Every entry in this file is a machine-learned estimate of what the listed functional would return, not a calculated or measured result. Some random noise has been added.

Method: surrogate HSE06; property: binding energy (positive if they attract) (between neutral defects); structure: the W$_{i}$–Ni$_{Ge}$ complex in α-Ge; value: about 2.3 eV.
For the defect in elemental silicon made by adding scandium at an interstitial site to a complex of one vacancy and four Be on adjoining lattice sites, we find the surrogate HSE06 attachment energy (one extra neutral interstitial joining a neutral cluster, positive if bound) to be about 2.9 eV.
Density functional theory with surrogate HSE06 puts the pair stabilization energy (energy saved by combining two neutral defects into a neutral complex) for a single aluminum atom replacing Te adjacent to an added niobium atom on top of the layer in 1L MoTe2 at 0.3 eV.
Turning to a substitutional sodium impurity next to a substitutional beryllium impurity in diamond cubic Si, the surrogate HSE06 association energy for neutral defects (isolated defects minus complex) amounts to about 2.1 eV.
With the surrogate HSE06 functional, the binding energy Eb (energy released on pairing) for neutral pair from neutral constituents for the Co interstitial complexed with Ga incorporated on the Zn sublattice in wurtzite ZnO (P63mc) works out to -0.2 eV.
Note that the surrogate HSE06 total cluster binding energy for a cluster of two In and one Ga substituted next to a vacancy in α-germanium (remark: all defects neutral) is 2.72 eV.
Method: surrogate r2SCAN; property: interfacial work of separation; structure: Tl (0001) bonded to delafossite-structured PtCoO2 (11-20) with 4.6 nitrogen atoms per square nanometre in between (remark: not checked against measurements); value: 1.4 J/m².
Within the surrogate r2SCAN approximation, the best-site segregation energy for beryllium occupying one Si site at the interface between Ni3Ge and Si (100) (remark: an idealized interface) takes the value -2.16 eV.
Checked the surrogate r2SCAN interface segregation energy (lowest-energy interface site minus semiconductor bulk site) for the Mg/Si (111) heterointerface hosting bismuth on the Si sublattice (remark: an idealized interface) and got -1.11 eV.
Estimated E_bind (positive = bound) for neutral defects for vanadium incorporated on the gallium sublattice paired with interstitial titanium in GaN (surrogate HSE06): 1.29 eV.
The surrogate HSE06 value of the complex binding energy for neutral pair from neutral constituents (isolated defects minus complex) for a vacancy of Si next to Ag on Si's site in α-quartz SiO2 (P3221) is about 2.91 eV.
Modelling TiSi-terminated Mn5Si3-structured Ti5Si3 (10-11) covered first with oxygen at 3/4 monolayer coverage and then with AgMg (110) (remark: not checked against measurements) with surrogate r2SCAN, one finds that the relaxed separation work is 1.5 J/m².
Evaluating the segregation energy for one boron atom in an interstitial position at the junction of WGe2 and Si (100) (remark: an idealized interface) with surrogate r2SCAN gives -3.83 eV.
As for the complex formed when interstitial boron joins a cluster of four Sn substituted next to a vacancy in α-Ge, the capture energy (drop in energy on adding one neutral interstitial to the neutral cluster) with surrogate HSE06 comes out at about 4.4 eV.
For the interface segregation energy (referenced to the dopant inside the semiconductor, negative if the best interface site attracts it) of interstitial lithium placed at the WGe2-on-Si (110) interface (remark: an idealized interface), surrogate r2SCAN yields -0.5 eV.
In surrogate r2SCAN, the solute segregation energy (energy with the dopant at its preferred interface site less that with it in the semiconductor) associated with gallium occupying one Ge site located at the Ge (100)/PdIn boundary (remark: an idealized interface) is -0.4 eV.
